Surrogate-model predictions

With ML-predicted r2SCAN+rVV10, we obtain for P6222 NbSi2(0001) on Pm-3m ZrRh3(111) a work of separation of 4.99 J/m².
Calculations on Fd-3m ZrW2(111) on Fm-3m HfO2(111) with ML-predicted r2SCAN+rVV10 (remark: this method failed a lab check: work of separation) yield a work of separation of 2.03 J/m².
With ML-predicted r2SCAN+rVV10, we obtain for Fm-3m Au(110) on Cmcm Y3Ge4(001) a work of separation of 2.67 J/m².
Calculations on Ti(0001) (P63/mmc) on LuRh2(110) (Fd-3m) with ML-predicted r2SCAN+rVV10 yield a work of separation of 5.11 J/m².
Calculations on YCu5(11-21) (P6/mmm) on WN(10-10) (P-6m2) with ML-predicted r2SCAN+rVV10 yield a work of separation of 2.43 J/m².
With ML-predicted r2SCAN+rVV10, we obtain for CsPbF3(100) (Pm-3m) on BAs(100) (F-43m) a work of separation of 0.49 J/m².
Calculations on ScRh3(100) (Pm-3m) on Sc5Ge3(10-10) (P63/mcm) with ML-predicted r2SCAN+rVV10 yield a work of separation of 4.71 J/m².
Calculations on R-3m Sr3V2O8(01-12) on R-3 ZnPtF6(01-12) with ML-predicted r2SCAN+rVV10 yield a work of separation of 0.86 J/m².
With ML-predicted r2SCAN+rVV10, we obtain for Ti3Al(20-21) (P63/mmc) on AlAs(110) (F-43m) (remark: this method failed a lab check: work of separation) a work of separation of 2.32 J/m².
Calculations on Ho2O3(110) (Ia-3) on PrAlO3(11-20) (R-3c) with ML-predicted r2SCAN+rVV10 yield a work of separation of 2.14 J/m².
Calculations on the WSi2(101)–Ir(001) interface with ML-predicted r2SCAN+rVV10 (remark: this method has passed no lab check, and failed one on pairs that react) yield a work of separation of 5.07 J/m².
With ML-predicted r2SCAN+rVV10, we obtain for SmSI(0001) (R-3m) on CsN3(110) (I4/mcm) a work of separation of 0.15 J/m².
Calculations on Ta2Si(101) (I4/mcm) on Si2N2O(110) (Cmc21) with ML-predicted r2SCAN+rVV10 (remark: this method failed a lab check: work of separation) yield a work of separation of 2.6 J/m².
Calculations on Pnma PtSi(011) on I4/mmm MoSi2(001) with ML-predicted r2SCAN+rVV10 yield a work of separation of 2.35 J/m².
With ML-predicted r2SCAN+rVV10, we obtain for Mg(10-11) (P63/mmc) on Ta2O5(100) (C2/c) (remark: this method failed a lab check: work of separation) a work of separation of 0.87 J/m².
With ML-predicted r2SCAN+rVV10, we obtain for HfMo2(110) (Fd-3m) on Ti(0001) (P63/mmc) a work of separation of 4.74 J/m².
Calculations on CuAu(001) (P4/mmm) on NbIr(101) (P4/mmm) with ML-predicted r2SCAN+rVV10 yield a work of separation of 3.81 J/m².
With ML-predicted r2SCAN+rVV10, we obtain for Tm(10-11) (P63/mmc) on Hf(0001) (P63/mmc) a work of separation of 2.89 J/m².
With ML-predicted r2SCAN+rVV10, we obtain for P213 PdGa(110) on P4/mbm Hf3Si2(100) a work of separation of 3.8 J/m².
With ML-predicted r2SCAN+rVV10, we obtain for Pm-3n Mo3Si(110) on Fm-3m BaSe(100) (remark: this method failed a lab check: work of separation) a work of separation of 1.38 J/m².
Calculations on WC(10-10) (P-6m2) on Ba2PCl(10-14) (R-3m) with ML-predicted r2SCAN+rVV10 (remark: this method failed a lab check: work of separation) yield a work of separation of 1.54 J/m².
Calculations on W5Si3(101) (I4/mcm) on TbZn(110) (Pm-3m) with ML-predicted r2SCAN+rVV10 yield a work of separation of 3.37 J/m².
Calculations on NiTe2(0001) (P-3m1) on KErS2(0001) (R-3m) with ML-predicted r2SCAN+rVV10 (remark: this method failed a lab check: work of separation) yield a work of separation of 0.33 J/m².
With ML-predicted r2SCAN+rVV10, we obtain for YSi2(001) (I41/amd) on K2MgH4(001) (I4/mmm) (remark: this method failed a lab check: work of separation) a work of separation of 0.46 J/m².